Surrogate-model predictions for materials that may not exist (not simulated directly).

ScRh3 on O-terminated diamond (110) by ML-r2SCAN meta-GGA => interface energy -1.02 J/m²
CrB on AlSb (110) by ML-r2SCAN meta-GGA => interface energy 1.81 J/m²
ZrNi2Si2 on CdS (0001) by ML-r2SCAN meta-GGA => interface energy 0.21 J/m²
CrP2 on Ge (111) by ML-r2SCAN meta-GGA => interface energy 1.26 J/m²
Mg2Er on Si(111), with segregated Al by ML-r2SCAN meta-GGA => interface energy -0.14 J/m²
Ta2Co on AlAs(001) by ML-r2SCAN meta-GGA => interface energy 1.09 J/m²
TaPd2 on BAs(001) by ML-r2SCAN meta-GGA => interface energy 0.93 J/m²
Y3Au2 on AlN (10-10) by ML-r2SCAN meta-GGA => interface energy 1.00 J/m²
AuGa2 on AlP(110) by ML-r2SCAN meta-GGA => interface energy 0.89 J/m²
Y2In on BeTe (110) by ML-r2SCAN meta-GGA => interface energy -1.04 J/m²
TiCr2 on AlSb (110) by ML-r2SCAN meta-GGA => interface energy 0.69 J/m²
ErAs on ZnO (000-1) by ML-r2SCAN meta-GGA => interface energy -2.08 J/m²
Ti2In5 on BAs (001) by ML-r2SCAN meta-GGA => interface energy 0.79 J/m²
TaRu on AlGaSb2(001) by ML-r2SCAN meta-GGA => interface energy 0.33 J/m²
Ca2In on ZnO (10-10) by ML-r2SCAN meta-GGA => interface energy -3.38 J/m²
YB12 on O-terminated diamond (100) by ML-r2SCAN meta-GGA => interface energy -3.54 J/m²
Ir on 3C-SiC(001) by ML-r2SCAN meta-GGA => interface energy 1.08 J/m²
Rh on 6H-SiC (0001) by ML-r2SCAN meta-GGA => interface energy -0.53 J/m²
HfIr3 on InAlAs2 (001) by ML-r2SCAN meta-GGA => interface energy 0.80 J/m²
Y5Sn3 on GaAs (110) by ML-r2SCAN meta-GGA => interface energy -0.91 J/m²
TaPt3 on GaSb (110) by ML-r2SCAN meta-GGA => interface energy 0.59 J/m²
AuAl2 on SiGe (110) by ML-r2SCAN meta-GGA => interface energy 1.02 J/m²
RhGe on GaN (000-1) by ML-r2SCAN meta-GGA => interface energy 1.72 J/m²
Zr6FeAl2 on InGaAs2 (001) by ML-r2SCAN meta-GGA => interface energy -0.64 J/m²
PdGe on InAlP2 (110) by ML-r2SCAN meta-GGA => interface energy 0.79 J/m²
Nb3Pt on CdS (0001) by ML-r2SCAN meta-GGA => interface energy 0.16 J/m²
NiGa on GaP (100) by ML-r2SCAN meta-GGA => interface energy 0.99 J/m²
La3In on InP (100) by ML-r2SCAN meta-GGA => interface energy -2.36 J/m²
HfAl3 on Si (110) by ML-r2SCAN meta-GGA => interface energy 1.09 J/m²
TiCu2Al on ZnO (10-10) by ML-r2SCAN meta-GGA => interface energy -0.83 J/m²
NiZn on O-terminated diamond (111) by ML-r2SCAN meta-GGA => interface energy -2.56 J/m²
Hf5Si3 on Si (110), with interfacial Bi by ML-r2SCAN meta-GGA => interface energy 1.20 J/m²